ML-HSE06 predicts that a (010) slab of monoclinic InGa$_{2}$Sb$_{3}$ (Cc, #9) (from the bulk band edges) has an E$_{vac}$ − E$_{VBM}$ of 4.74 eV.

ML-r2SCAN gives tetragonal NaLi$_{3}$Mg$_{2}$Sn$_{2}$ (I$\bar{4}$2d, #122) a G of 27.4 GPa.

ML-r2SCAN gives cubic NpSnF$_{6}$ (Fm$\bar{3}$m, #225) an E$_{f}$ of -3.30 eV atom⁻¹.

ML-r2SCAN gives $\mathrm{V_{S}}^{0}$ in monoclinic Sr$_{2}$Bi$_{2}$O$_{2}$S$_{3}$ (C2/m, #12) (at the S-rich extreme) an energy of formation of 2.52 eV.